Estimated by a model fitted to DFT

Compound & Method & Work of separation [J/m²] \\
\hline
CdAs$_{2}$ (100) (I4$_{1}$22) covered by KNdS$_{2}$ (0001) (R-3m) & ML-r²SCAN+rVV10 & 0.65 \\